These calculated values have been blurred a little, so none is exact.

Approximate HSE06 predicts the binding energy (positive if they attract) (between neutral defects) for a missing oxygen atom complexed with a calcium-for-lanthanum substitution in rhombohedral perovskite AlLaO3 to be 3.98 eV.
The approximate HSE06 number for the binding energy (positive if they attract) (between neutral defects) of N on P's site next to O on P's site in zinc-blende GaP (F-43m) is 0.7 eV.
Next is a lutetium-for-hafnium substitution complexed with a fluorine-for-oxygen substitution in monoclinic HfO2, where approximate HSE06 puts the binding energy (positive if they attract) (between neutral defects) at about 5.6 eV.
Within the approximate HSE06 approximation, the binding energy (positive if they attract) (between neutral defects) for a silicon-for-zinc substitution complexed with a lithium-for-zinc substitution in OZn (remark: a level of Li_Zn(0) may be missing; Li_Zn probably holds its hole too weakly here) takes the value about 3.93 eV.
For reference, the approximate HSE06 binding energy (positive if they attract) (between neutral defects) for Ca on Ga's site next to Li on Ga's site in β-Ga2O3 (C2/m) is about 1.33 eV.
